Machine-learning estimates, not calculations

Compound & System & Functional & Remark & Ε(+1/-1) above the valence band maximum [eV] \\
\hline
wurtzite GaN & F on N's site next to interstitial N & surrogate HSE06 & shallow levels aren't counted & 3.08 \\